At the ML-HSE06 level, the (112) surface of iron(III) phosphate-II (from the bulk band edges) shows an E_vac − E_VBM of 9.11 eV.
At the ML-r²SCAN+rVV10 with HSE06 band edges level, Pnma Co2Si(101) on C2/c MgGeO3(110) (remark: this method failed a lab check) shows an electron barrier height of 0.63 eV.
At the ML-r2SCAN level, Ca7ScPt16 (P63/mmc) shows a K0 of 145 GPa.
According to ML-r²SCAN+D4, HgTeS3 (P63) has an isotopically pure average lattice thermal conductivity at 300 K (r2SCAN, BTE) of 0.64 W/m·K.
According to ML-HSE06, ScSrBS4 (No. 11) has a predicted bandgap energy of 2.33 eV.
According to ML-r2SCAN, Ta16Si14.6Al5O39.9N24.5 glass (remark: a learned potential made the glass) has a predicted bandgap with tail states of 2.46 eV.
According to ML-r2SCAN, RuAg3FeF10 (No. 6) has an ε(0) of 8.6.
At the ML-r²SCAN+rVV10 level, GaAl3Ir4Cs (No. 129) shows an E_form of -0.71 eV atom⁻¹.
According to ML-r²SCAN+rVV10 with HSE06 band edges, P-3m1 La2O2S(0001) covered by P63/mmc MoS2(0001), fit 2 has a VBO (film relative to the substrate) of 0.13 eV.
At the ML-HSE06 level, AuFe2Zn2Cs2 (No. 156) shows a predicted bandgap energy of 0.00 eV.
According to ML-HSE06 + spin-orbit coupling, the junction between Al0.1875Ga0.8125As0.375Sb0.625 and ZnSeTe (Te fraction 0.625), coherently strained to (001)-oriented ZnTe (remark: this method failed a lab check) has a VBO (first layer relative to the second layer) of 0.68 eV.
At the ML-r²SCAN+rVV10 with HSE06 band edges level, the Mg_{Ga} defect in Ga2CuAsTe2 (No. 119) (remark: further charges may be stable) shows an E(0/1-) - E_VBM of 0.03 eV.
According to ML-r2SCAN, RhNi12Fe3 (No. 119) has a plasma energy ħω_p of 5.43 eV.
At the ML-BEEF-vdW, on RPBE's structures level, the (101) surface of MnFe (No. 123) shows an E_ads of HCOO (BEEF-vdW) of -1.89 eV.
At the ML-r²SCAN+rVV10 level, the (100) surface of SnAs2N4 (Pna21) shows a specific surface energy of 0.65 J/m².
At the ML-r2SCAN level, FeCoCu2Pd16Pt2 (C2/m) shows a predicted bandgap energy of 0.00 eV.